Rough figures, taken from calculations and perturbed at random.

For V$_\text{Ga}$-mediated Ca$_\text{Ga}$ diffusion in β-Ga$_2$O$_3$ (q = -4) (remark: The guest and the vacancy have formal charges of one sign, so they may repel, and be kept together only by the definition; In r2SCAN a form with the empty site further from the guest, or the host further rearranged, lies up to 0.5 eV below the lowest compact form; The r2SCAN search in 90 sites also met a path whose top is at only about 1.8 eV), the top of the highest hop in which the guest moves at the approximate r2SCAN meta-GGA level of theory is about 1.42 eV.
For the top of the highest hop in which the guest moves for V$_\text{O}$-mediated Cl$_\text{O}$ diffusion in rutile GeO$_2$ (q = +1), the approximate r2SCAN meta-GGA value is about 2.63 eV.
Property: top of the highest hop in which the guest moves; system: N migration by the vacancy mechanism in Si (Fd-3m, diamond-cubic, on Si's site, paired with a vacancy of Si, charge -1, unpaired electrons: 2); approximate HSE06 hybrid DFT value: about 2.66 eV.
Approximate r2SCAN meta-GGA top of the highest hop in which the guest moves for V$_\text{La}$-mediated Sn$_\text{La}$ diffusion in hexagonal La$_2$O$_3$ (q = -2): 2.10 eV.
Turning to Sn migration by the vacancy mechanism in GaN (P63mc, wurtzite, on Ga's site, paired with a vacancy of Ga, charge -2), the approximate HSE06 hybrid DFT top of the highest hop in which the guest moves amounts to 1.36 eV.
The top of the highest hop in which the guest moves for V$_\text{In}$-mediated Fe$_\text{In}$ diffusion in zinc-blende InP (q = -3, unpaired electrons: 5), according to approximate HSE06 hybrid DFT, is about 1.06 eV.
Result for V$_\text{Zr}$-mediated Re$_\text{Zr}$ diffusion in rock-salt ZrN (remark: The lowest form has the vacancy as far from the guest as the definition allows, so they may repel, and be kept together only by the definition), approximate r2SCAN meta-GGA level, top of the highest hop in which the guest moves: 3.01 eV.
In this work, the top of the highest hop in which the guest moves for V$_\text{O}$-mediated C$_\text{O}$ diffusion in corundum Al$_2$O$_3$ (q = 0) at the approximate r2SCAN meta-GGA level is about 2.4 eV.
The value we adopt for the approximate HSE06 hybrid DFT top of the highest hop in which the guest moves of V$_\text{As}$-mediated Te$_\text{As}$ diffusion in zinc-blende AlAs (q = +2) (remark: The guest and the vacancy have formal charges of one sign, so they may repel, and be kept together only by the definition) is 2.23 eV.
The top of the highest hop in which the guest moves for V$_\text{O}$-mediated F$_\text{O}$ diffusion in α-quartz GeO$_2$ (q = +3) (remark: The guest and the vacancy have formal charges of one sign, so they may repel, and be kept together only by the definition; In r2SCAN a form with the empty site further from the guest, or the host further rearranged, lies up to 0.2 eV below the lowest compact form), according to approximate HSE06 hybrid DFT, is 2.76 eV.
Approximate r2SCAN meta-GGA | V$_\text{Ti}$-mediated Pd$_\text{Ti}$ diffusion in C54 TiSi$_2$ | top of the highest hop in which the guest moves | about 1.89 eV
For reference, the approximate r2SCAN meta-GGA top of the highest hop in which the guest moves for V$_\text{N}$-mediated C$_\text{N}$ diffusion in orthorhombic Si$_2$N$_2$O (q = 0) is about 4.19 eV.
The top of the highest hop in which the guest moves that approximate HSE06 hybrid DFT assigns to V$_\text{Ga}$-mediated Zn$_\text{Ga}$ diffusion in zinc-blende GaP (q = -4) (remark: The guest and the vacancy have formal charges of one sign, so they may repel, and be kept together only by the definition) is 1.7 eV.
Method: approximate HSE06 hybrid DFT; property: top of the highest hop in which the guest moves; structure: V$_\text{B}$-mediated Be$_\text{B}$ diffusion in zinc-blende BAs (q = -4) (remark: The guest and the vacancy have formal charges of one sign, so they may repel, and be kept together only by the definition; In r2SCAN a form with the empty site further from the guest, or the host further rearranged, lies up to 0.3 eV below the lowest compact form; The r2SCAN search in 216 sites also met a path whose top is at only about 3.1 eV); value: about 2.22 eV.
Method: approximate r2SCAN meta-GGA; property: top of the highest hop in which the guest moves; structure: V$_\text{Zn}$-mediated Mg$_\text{Zn}$ diffusion in zinc-blende ZnSe (q = -2); value: about 0.97 eV.
In this work, the top of the highest hop in which the guest moves for V$_\text{Si}$-mediated P$_\text{Si}$ diffusion in 4H-SiC (q = -2, unpaired electrons: 1) at the approximate r2SCAN meta-GGA level is 2.77 eV.
